Estimated by a model fitted to DFT

diamond-cubic Ge, vanadium at an interstitial site next to a sulfur substitutional by ML-DFT-HSE06 → pairing energy (S_Ge^{×} + vanadium_i^{×} -> (S_Ge-vanadium_i)^{×}, energy released on pairing) 1.42 eV